Surrogate-model predictions

At the estimated r2SCAN+rVV10 level, I4/mmm TiAl3(101) on I-42m Zr3GeO8(101) (remark: this method failed a lab check: work of separation) shows an interfacial work of separation of 2.33 J m⁻². At the estimated r2SCAN+rVV10 level, Be(0001) on Ta-terminated TaN(10$\bar{1}$2) (tungsten carbide type) (remark: this method has passed no lab check, and failed one on pairs that react) shows an interfacial work of separation of 3.4 J m⁻². At the estimated r2SCAN+rVV10 level, the tetragonal IrO$_{2}$(110)/tetragonal Cu$_{2}$CdSiTe$_{4}$(001) interface (remark: this method failed a lab check: work of separation) shows an interfacial work of separation of 0.99 J m⁻². According to estimated r2SCAN+rVV10, the cubic Co$_{2}$FeAl(110)/cubic Mg$_{2}$Sn(110) interface (remark: this method failed a lab check: work of separation) has an interfacial work of separation of 2.26 J m⁻². According to estimated r2SCAN+rVV10, Al(111) on N-terminated δ-MoN-type MoN(11$\bar{2}$0) (remark: this method has passed no lab check, and failed one on pairs that react) has an interfacial work of separation of 2.02 J m⁻². At the estimated r2SCAN+rVV10 level, R-3c LaCuO3(10-14) on F-43m GaAs(110) (remark: this method failed a lab check: work of separation) shows an interfacial work of separation of 1.97 J m⁻². According to estimated r2SCAN+rVV10, P63/mmc Ru(10-10) on P4/mmm TiAl(110) has an interfacial work of separation of 5.07 J m⁻². According to estimated r2SCAN+rVV10, Pm-3m ScPt(111) on I41md NbAs(101) has an interfacial work of separation of 2.62 J m⁻². At the estimated r2SCAN+rVV10 level, Mg(0001) on MgB2(10−11) (aluminium diboride structure) (remark: this method has passed no lab check, and failed one on pairs that react) shows an interfacial work of separation of 1.84 J m⁻². At the estimated r2SCAN+rVV10 level, the cubic V$_{3}$Si(100)/cubic LaPt$_{2}$(110) interface shows an interfacial work of separation of 3.16 J m⁻². According to estimated r2SCAN+rVV10, P21/c MoO2(10-1) on Fd-3m LaPt2(111) has an interfacial work of separation of 3.05 J m⁻². According to estimated r2SCAN+rVV10, the cubic SrHg(110)/tetragonal NbPd$_{3}$(112) interface has an interfacial work of separation of 2.47 J m⁻². According to estimated r2SCAN+rVV10, P4/mmm TiAl(110) on I4/mmm Pt2Si(112) has an interfacial work of separation of 3.53 J m⁻². At the estimated r2SCAN+rVV10 level, Ca(111) on SiC(110) (zinc blende type) (remark: this method failed its lab check) shows an interfacial work of separation of 2.35 J m⁻². According to estimated r2SCAN+rVV10, the orthorhombic VB(010)/hexagonal KSnAs(10$\bar{1}$0) interface (remark: this method failed a lab check: work of separation) has an interfacial work of separation of 2.58 J m⁻². At the estimated r2SCAN+rVV10 level, I41/amd Sn(110) on P4/nmm LaOBr(001) (remark: this method failed a lab check: work of separation) shows an interfacial work of separation of 0.34 J m⁻².